Machine-learning estimates, not calculations

Compound & Symmetry & Case & Functional & Remark & Result \\
\hline
α-Al2O3 & - & single N atom replacing O with one Na atom in place of a host Al atom as its nearest neighbour & ML-estimated HSE06 & shallow levels aren't counted & CBM-referenced depth of ε(+3/+2) 7.19 eV \\
monoclinic HfO2 & - & boron at a hafnium site paired with tantalum at a hafnium site & ML-estimated HSE06 & shallow levels aren't counted & E(-2/-3) − E_VBM 5.41 eV \\
HfZrO4 & Pc & Cd on Hf's site next to K on Hf's site, an ordered alloy & surrogate HSE06 & - & complex binding energy for total charge -2 0.87 eV \\
monoclinic Ga2O3 & - & complex of the P_Ga substitutional defect and one In atom in place of a host Ga atom at nearest-neighbour separation & estimated HSE06 & - & neutral-state association energy 0.14 eV \\
GaN & - & O in interstitial configuration with charge +2, wurtzite & ML-predicted r2SCAN & - & migration enthalpy 1.94 eV \\
monoclinic ZrO2 & - & P_Zr-Zn_Zr pair & ML-predicted HSE06 & shallow levels aren't counted & ε(+1/-1) measured down from the conduction band edge 4.04 eV \\
4H-SiC & - & substitutional Pd on the C site in the first coordination shell of an interstitial Na atom & estimated HSE06 & - & energy lowering upon pairing, Pd_C(0) + Na_i(+1) → Pd_C–Na_i(+1) 0.51 eV \\
ZnSe & F-43m & +1 state of interstitial Ga, zinc-blende & ML-r2SCAN & - & rate-limiting migration barrier 0.99 eV \\
cubic AlAs & - & vacancy on the aluminum site paired with a Cr_i interstitial & ML-predicted HSE06 & - & binding energy (positive if they attract) (v_Al(-2) + Cr_i(+1) → v_Al–Cr_i(-1)) 2.45 eV \\
cubic In2O3 & - & nearest-neighbor pair of interstitial K and Ti at an In site & ML-predicted HSE06 & - & binding energy (attraction positive) for Ti_In(+1) + K_i(+1) → Ti_In–K_i(+2) -0.19 eV \\
2H-WSe2 & - & nearest-neighbour pair of the K-on-W substitution and Mg on the W sublattice & surrogate HSE06 & - & defect-pair binding energy for K_W(-1) + Mg_W(-1) → K_W–Mg_W(-2) 1.59 eV \\
diamond cubic Si & - & substitutional manganese on the silicon sublattice next to zinc substituting for silicon & ML-HSE06 & - & pair binding energy (Mn_Si(+1) + Zn_Si(-1) → Mn_Si–Zn_Si(0)) 1.42 eV \\
bulk 2H-MoS2 & - & one N atom in an interstitial position adjacent to the F interstitial & ML-predicted HSE06 & - & complex binding energy for total charge -1 0.45 eV \\
wurtzite ZnO & P63mc & C_O-Cu_i pair & ML-HSE06 & - & neutral complex dissociation energy 1.74 eV \\
crystalline InGaZnO4, with Ga and Zn ordered in rows & - & nearest-neighbor pair of an O atom at an interstitial site and Ge in place of one Zn atom & estimated HSE06 & shallow levels aren't counted & +2/0 thermodynamic level (from VBM) 1.84 eV \\
zinc-blende GaAs & - & Re occupying one Ga site with a vacancy left by a missing Ga atom as its nearest neighbour & estimated HSE06 & shallow levels aren't counted & transition level above valence band (0/-1) 0.23 eV \\
α-quartz SiO2 & - & missing Si atom beside a C_O substitution & ML-predicted HSE06 & - & binding energy, neutral complex from neutral partners 6.77 eV \\
zinc-blende InP & F-43m & single C interstitial paired with one K atom in place of a host In atom at nearest-neighbour distance & ML-predicted HSE06 & - & binding energy of the neutral pair 2.05 eV \\
germanium & - & Sn on the Ge sublattice in the first coordination shell of one Cr atom in an interstitial position & surrogate HSE06 & - & binding energy (positive if they attract) (Fermi level at mid-gap) 0.08 eV \\
beta-Si3N4 & - & first-neighbour pair formed by one Si atom in place of a host N atom and substitutional Sn on the Si site & surrogate HSE06 & - & binding energy (positive if they attract) (between neutral defects) 1.7 eV \\
zinc-blende ZnTe & - & Ga_Te-Mg_Zn complex & estimated HSE06 & - & binding energy (positive if they attract) (Ga_Te(0) + Mg_Zn(0) → Ga_Te–Mg_Zn(0)) 0.31 eV \\
quartz-type GeO2 & - & Zn at a site normally held by Ge and a vacancy left by a missing Ge atom on neighbouring sites & estimated HSE06 & - & fixed-charge binding energy for Zn_Ge(-2) + v_Ge(-2) → Zn_Ge–v_Ge(-4) -1.31 eV \\